| crystal | symmetry | case | functional | remark | result |
|---|---|---|---|---|---|
| ErGa3O6 | P-1 | Ga-on-Er antisite | an ML model of the study of a defect (r²SCAN, against HSE06's band edges, with one trapped carrier's self-interaction removed) | further charges may be stable | defect formation energy for a midgap Fermi level, minimized over the allowed atomic chemical potentials 1.08 eV |
| Li2Te2S5 | Ima2 | - | ML-DFT-HSE06 | - | predicted bandgap energy 1.36 eV |
| GaSb(110)/MgB2 interface | - | - | ML-r²SCAN with HSE06 band edges | this method failed a lab check | electron Schottky barrier 0.33 eV |
| InSiSe3 | P-31m | As at the Se position | ML-r²SCAN+rVV10 with HSE06 band edges | further charges may be stable | (0/-) acceptor level above the valence band 0.72 eV |
| CuGe2 | P63/mmc | - | ML-r²SCAN+rVV10 | - | bulk modulus 94 GPa |
| Cs2HI | R-3m | - | ML-DFT-HSE06 | - | predicted bandgap energy 4.02 eV |
| K2PbP4O12 | I-4 | La on Pb's site, in the growth that favours it most | ML-r²SCAN with HSE06 band edges | further charges may be stable | E_form (EF at midgap) 0.40 eV |
| Fm-3m CaO(100) on F-43m ZnTe(111)A, fit 3 | - | - | ML-r²SCAN+rVV10 with HSE06 band edges | - | valence band step from the substrate to the film -2.38 eV |